Predictions of a model fitted to DFT for known or invented materials:

Compound & Symmetry & Functional & Static dielectric constant \\
\hline
Na$_{20}$Mo$_{2}$W$_{3}$O$_{25}$ & P-1 & ML-r2SCAN & 11.7 \\
TiSnRu$_{6}$O$_{16}$ & P-3m1 & ML-PBE0 & 23.9 \\
Y$_{3}$RuO$_{6}$ & R-3 & ML-r2SCAN and HSE06 & 13.5 \\
Ba$_{3}$CdTa$_{2}$O$_{9}$ & P-3m1 & ML-r2SCANh & 44.1 \\
NaLiMnSnS$_{2}$O$_{2}$ & P3$_{1}$21 & ML-r2SCAN, with HSE06's ε∞ & 8.5 \\
Cs2Al2Zn2CuF14 & Immm & ML-r2SCAN & 7.8 \\
Cu$_{8}$SeS$_{3}$O$_{20}$ & C2 & ML-r2SCAN+U and HSE06 & 10.4 \\
MgB$_{2}$C$_{3}$ & P1 & ML-r2SCAN & 13.3 \\
AlNOF$_{4}$ & P2/m & ML-r2SCAN & 4.89 \\
Gd$_{2}$MoO$_{6}$ & I-42m & ML-r2SCAN & 13.0 \\
Na$_{3}$PS$_{4}$ & P-42$_{1}$c & ML-r2SCAN+rVV10 & 9.6 \\
AgSi2(NO4)3 & R-3c & ML-r2SCAN & 6.33 \\
GaNbO$_{4}$ & P2/c & ML-HSE06 & 24.0 \\
Y$_{2}$CuW$_{2}$S$_{7}$O & C2/m & ML-r2SCAN+U, with HSE06's ε∞ & 14.4 \\
RbMg$_{6}$Zn$_{3}$CdAs$_{7}$ & P4/nmm & ML-r2SCANh & 18.3 \\
Sr$_{2}$RuC$_{6}$ & R-3m & ML-HSE06 & 15.5 \\